Approximate values from a learned model

When bilayer TaPtTe5 is calculated with ML-r2SCAN+rVV10 (remark: this method failed a lab check), the separation energy per unit area is 0.35 J/m^2.
When bilayer CrP2S7 is calculated with ML-r2SCAN+rVV10 (remark: this method failed a lab check), the separation energy per unit area is 0.22 J/m^2.
We ran ML-r2SCAN+rVV10 on bilayer NbRhTe4 (remark: this method failed a lab check) and found that its separation energy per unit area is 0.37 J/m^2.
When bilayer NbFeTe4 is calculated with ML-r2SCAN+rVV10 (remark: this method failed a lab check), the separation energy per unit area is 0.36 J/m^2.